These calculated values have been blurred a little, so none is exact

{"compound": "quartz-type GeO2", "system": "Au in interstitial configuration, q = +1", "method": "approximate r2SCAN", "diffusion barrier (along [0 0 1]) [eV]": 0.8}
{"compound": "Ni", "space_group": "Fm-3m", "system": "Zn migration by the vacancy mechanism, fcc, on Ni's site, paired with a vacancy of Ni", "method": "approximate r2SCAN", "activation energy for migration (in all three dimensions) [eV]": 1.31}